Estimates, from a fitted model

Columns: ML-estimated ionization energy IE [eV]; ML-estimated thermal conductivity [W/(m K)]
In0.97Ga0.03Sb 4.84 8.1
CuSC2N6H5Br 6.57 1.76
Ge3P4 5.62 8.7
Tm6S9SeGe 6.04 1.18